# Properties predicted by machine learning (not simulated directly)

| compound | method | remark | static dielectric constant |
|---|---|---|---|
| a-ZrO2-La2O3-TiO2 (molar ratio 51.8:20.5:27.7) | ML-r2SCAN meta-GGA | a learned potential made the glass | 24 |
| a-Si0.63La0.34Ge0.03O0.77N0.71 | ML-r2SCAN meta-GGA | a learned potential made the glass | 14 |
| amorphous Li2O-doped PbO (6.4 mol% Li2O) | ML-r2SCAN meta-GGA | a learned potential made the glass | 19 |
| amorphous Hf68Cu20Ta12 oxide | ML-r2SCAN meta-GGA | a learned potential made the glass | 19 |
| a-WO3-Ta2O5-SrO (molar ratio 74.4:11.1:14.4) | ML-r2SCAN meta-GGA | a learned potential made the glass | 11 |
| a-Al2O3-In2O3-SiO2-SnO2 (molar ratio 23.5:23.5:32.4:20.6) | ML-r2SCAN meta-GGA | a learned potential made the glass | 10 |
| amorphous Ge25Te30Ga20Se25 | ML-r2SCAN meta-GGA | a learned potential made the glass | 19 |
| amorphous Ge57N37H6 at 2.975 g/cm³ | ML-r2SCAN meta-GGA | a learned potential made the glass | 17 |
| a-Y2O3-TiO2-Li2O (molar ratio 50.8:41.3:7.9) | ML-r2SCAN meta-GGA | a learned potential made the glass | 20 |
| amorphous Nb2O5-doped HfO2 (4.7 mol% Nb2O5) | ML-r2SCAN meta-GGA | a learned potential made the glass | 20 |
| a-ZnO-In2O3-P2O5-SiO2 (molar ratio 55.7:16.5:10.1:17.7) | ML-r2SCAN meta-GGA | a learned potential made the glass | 11 |
| a-In2O3-SnO2-ZnO-HfO2 (molar ratio 26.6:40.5:21.5:11.4) | ML-r2SCAN meta-GGA | a learned potential made the glass | 16 |
| a-HfO2-Al2O3-TeO2-TiO2 (molar ratio 35.8:15.6:25.4:23.1) | ML-r2SCAN meta-GGA | a learned potential made the glass | 16 |
| amorphous Ge20As26S54 | ML-r2SCAN meta-GGA | a learned potential made the glass | 8 |
| a-SiO2-In2O3-ZnO (molar ratio 50.9:18.3:30.8) | ML-r2SCAN meta-GGA | a learned potential made the glass | 9 |
| a-ZnO-HfO2-MgO (molar ratio 51:34:15) | ML-r2SCAN meta-GGA | a learned potential made the glass | 15 |
| a-Si0.81Nb0.19O0.47N1.09 | ML-r2SCAN meta-GGA | a learned potential made the glass | 10 |
| a-H48N32Zr20 (mass density 1.779 g cm⁻³) | ML-r2SCAN meta-GGA | a learned potential made the glass | 12 |
| amorphous H60Al40 oxynitride with 47% N | ML-r2SCAN meta-GGA | a learned potential made the glass | 8 |
| amorphous Ge34In22Se44 | ML-r2SCAN meta-GGA | a learned potential made the glass | 25 |
| amorphous C66Bi34 oxide | ML-r2SCAN meta-GGA | a learned potential made the glass | 14 |
| a-HfO2-La2O3-SiO2 (molar ratio 60.5:23.5:16) | ML-r2SCAN meta-GGA | a learned potential made the glass | 19 |
| a-Te37Ge35S28 | ML-r2SCAN meta-GGA | a learned potential made the glass | 16 |
| amorphous Ta2O5-doped TeO2 (10.5 mol% Ta2O5) | ML-r2SCAN meta-GGA | a learned potential made the glass | 24 |